Machine-learning estimates, not calculations

When vacancy-assisted Cd on Si sites (with V_Si), q = +2 in SiC [F-43m] (3C) is calculated with ML-predicted r2SCAN, the migration barrier is 5.12 eV. We ran surrogate HSE06 on Cr atom at an interstitial site with charge +4 in ZrO2 [P21/c] (monoclinic) and found that its kinetic barrier to long-range diffusion is 2.16 eV. When interstitial vanadium diffusion in diamond-cubic carbon (charge state +2) is calculated with ML-estimated hybrid DFT (HSE06), the migration barrier is 2.36 eV. We ran ML-r2SCAN on Cl(Si) diffusing via V(Si) in fluorite-type CoSi2 and found that its migration energy is 2.23 eV.